ZnGaP₂N₅(112̄) [Cm] by ML-r2SCAN → surface energy 1.56 J m-2
C₅H₄ClNO₂ [P2₁/c] by ML-r2SCAN → estimated band gap Eg 2.73 eV